These calculated values have been blurred a little, so none is exact

[approximate HSE06 hybrid DFT] baddeleyite-type HfO₂, fluorine-on-oxygen substitution adjacent to an oxygen-site vacancy: double acceptor level (−1/−2) above Ev = 5.42 eV